ML-r2SCAN meta-GGA predicts that LaNiAl4 (space group Imma) has a plasmonic quality −ε1/ε2 at 633 nm of 0.05.

ML-r2SCAN meta-GGA predicts that Ni5Te (space group C2/m, #12) has a plasmonic quality −ε1/ε2 at 633 nm of 0.43.

ML-r2SCAN meta-GGA predicts that SrGa2 (space group P6/mmm, #191) has a plasmonic quality −ε1/ε2 at 633 nm of 0.34.

ML-r2SCAN meta-GGA predicts that MgGa14Pd (space group Amm2, #38) has a plasmonic quality −ε1/ε2 at 633 nm of 1.28.

ML-r2SCAN meta-GGA gives MgZn6Ga8 (space group R-3, #148) a plasmonic quality −ε1/ε2 at 633 nm of 1.27.

ML-r2SCAN meta-GGA predicts that Al2Sr5Ti2 (space group P4/mmm, #123) has a plasmonic quality −ε1/ε2 at 633 nm of 0.28.

ML-r²SCAN+rVV10 gives CaY5As6 (space group C2/m) a plasmonic quality −ε1/ε2 at 633 nm of 0.00.

ML-r2SCAN meta-GGA predicts that YNb2Ga9 (space group P4/mmm) has a plasmonic quality −ε1/ε2 at 633 nm of 0.08.